Values estimated by a neural network (not calculations).

* Mg3Sb4O6F6 in R3m: ML-r²SCAN+U predicted dE_g^dir/d ln V 2.45 eV
* zirconium niobium oxide (ZrNbO4) in Cmmm: ML-r²SCAN+U electron effective mass m_e* along the c direction 1.09 m0